These calculated values have been blurred a little, so none is exact

Compound  Symmetry  System  Functional  Remark  Result
anatase TiO2  -  Sc on Ti moving with a neighbouring V_Ti carrying total charge -5  approximate r2SCAN  The guest and the vacancy have formal charges of one sign, so they may repel, and be kept together only by the definition  migration barrier (within the (1 0 -1) plane) 2.15 eV
monoclinic ZrO2  -  nearest-neighbor pair of strontium replacing a zirconium atom and niobium in place of one zirconium atom  approximate HSE06  the host may rearrange around Sr_Zr(0)  charge-neutral pair binding energy 3.03 eV
diamond-cubic Ge  Fd-3m  substitutional Si on the Ge site paired with Ga on the Ge sublattice at nearest-neighbour distance  approximate HSE06  -  binding energy when E_F lies at the conduction band's bottom 0.23 eV
MgO  Fm-3m  nearest-neighbor pair of a vacancy on the oxygen site and substitutional scandium on the magnesium sublattice  approximate HSE06  at or just beyond a band edge in HSE06  0/-1 level, VBM-referenced 6.5 eV
α-Al2O3  -  Hf on Al's site next to interstitial O  approximate HSE06  the host may rearrange around O_i(+2)  binding energy (positive if they attract) (Fermi level at the valence band's top) 0.12 eV
zinc-blende InP  F-43m  P-on-In substitution directly beside the Cd_In substitutional defect  approximate HSE06  -  complex binding energy with E_F at the conduction band's bottom -0.01 eV
zinc-blende GaP  -  O in place of one P atom beside substitutional O on the P sublattice  approximate HSE06  the host may rearrange around O_P–O_P(0)  binding energy (positive if they attract) (O_P(0) + O_P(0) → O_P–O_P(0)) 1.45 eV
β-Ga2O3  C2/m  Mg at a site normally held by Ga paired with the Zn_Ga substitutional defect at nearest-neighbour distance  approximate HSE06  the host may rearrange around Mg_Ga–Zn_Ga(+1)  energy lowering upon pairing, Mg_Ga(0) + Zn_Ga(+1) → Mg_Ga–Zn_Ga(+1) 0.21 eV
hexagonal La2O3  P-3m1  Ge_La substitution paired with Hf in place of one La atom  approximate HSE06  the host may rearrange around Ge_La–Hf_La(0); the host may rearrange around Ge_La–Hf_La(-2)  location of ε(0/-2) above the valence band edge 4.17 eV
quartz-type GeO2  -  N on O's site next to Y on Ge's site  approximate HSE06  N_O–Y_Ge can rearrange into a lower defect; the host may rearrange around N_O–Y_Ge(+1)  transition level above valence band (+1/0) 2.8 eV
HfZrO4  Pc  nearest-neighbour configuration of Mg occupying one Hf site and one F atom in place of a host O atom, an ordered alloy  approximate HSE06  the host may rearrange around Mg_Hf(0)  binding energy, neutral complex from neutral partners 4.66 eV
wurtzite AlN  -  vacancy of Al next to a vacancy of N  approximate HSE06  v_Al can rearrange into a lower defect  pair binding energy for a Fermi level at the conduction band's bottom 0.68 eV
sinoite (Si2N2O)  -  nearest-neighbour configuration of N occupying one O site and Al on the Si sublattice  approximate HSE06  -  energy lowering upon pairing, Al_Si(-1) + N_O(0) → Al_Si–N_O(-1) -0.13 eV
beta-Si3N4  -  extra O atom between lattice sites immediately neighbouring O substituting for N  approximate HSE06  -  -1/-3 ionization level above the VBM 5.59 eV
rutile SnO2  -  indium in place of one tin atom  approximate HSE06  -  ε(0/-1) above the valence band maximum 0.24 eV
polar orthorhombic HfO2  Pca21  nearest-neighbour pair of a single Al atom replacing Hf and the La_Hf substitutional defect  approximate HSE06  the host may rearrange around Al_Hf–La_Hf(+1); the host may rearrange around La_Hf(+1)  binding energy (positive if they attract) (Al_Hf(0) + La_Hf(+1) → Al_Hf–La_Hf(+1)) 1.44 eV
4H-SiC  -  P on C's site next to a vacancy of C  approximate HSE06  -  thermodynamic charge transition level (+2/+1) from the valence band 0.87 eV
wurtzite GaN  P63mc  1NN complex of Cd on the Ga sublattice with the V_N defect  approximate HSE06  -  (+2/0) level measured from the valence band maximum 0.74 eV
bulk 2H-WS2  -  Nb_W-V_W pair  approximate HSE06  Nb_W–v_W(-3) may not be converged  energy lowering upon pairing, Nb_W(-1) + v_W(-2) → Nb_W–v_W(-3) -0.46 eV
wurtzite ZnO  P63mc  Cu on the Zn site paired with S replacing an O atom  approximate HSE06  Cu_Zn–S_O(+4) may not be converged; Cu_Zn–S_O can rearrange into a lower defect  energy of the +4/+2 transition above the valence band top 0.37 eV
cubic BN  -  empty B lattice site in the first coordination shell of the H interstitial  approximate HSE06  -  thermodynamic charge transition level (0/-1) from the valence band 1.97 eV
crystalline InGaZnO4, with Ga and Zn ordered in rows  -  first-neighbour pair formed by Mg at a site normally held by Zn and the H interstitial  approximate HSE06  -  binding energy, neutral complex from neutral partners -0.21 eV
bixbyite Y2O3  -  Pt(i)(+2)  approximate r2SCAN  -  long-range migration barrier (in all three dimensions) 1.11 eV
α-quartz SiO2  P3221  nearest-neighbor pair of germanium on the silicon site and carbon substituting for silicon  approximate HSE06  -  fixed-charge binding energy for C_Si(0) + Ge_Si(0) → C_Si–Ge_Si(0) -0.23 eV